fwiw the ML-estimated static relative permittivity of Ag₃F₁₂Hg₃La is 8.1
fwiw the ML-estimated static relative permittivity of PrGd₃Al₄O₁₂ is 24.2